Estimated by a model fitted to DFT

formula & theory & remark & work per unit area to separate the interface into two free surfaces [J/m^2] \\
\hline
Fm-3m Cu(111) on P42/n Ag4SiO4(101) & estimated r2SCAN+rVV10 & this method failed a lab check: work of separation & 1.9 \\
Pm-3m TbHg(111) on Pnma YF3(010) & estimated r2SCAN+rVV10 & this method failed a lab check: work of separation & 0.7 \\
film of tetragonal FePd(001) on cubic CoSi$_{2}$(111) & estimated r2SCAN+rVV10 & - & 4.5 \\
film of hexagonal Ni$_{3}$N(10$\bar{1}$1) on rhombohedral Al$_{4}$C$_{3}$(0001) & estimated r2SCAN+rVV10 & this method failed a lab check: work of separation & 3 \\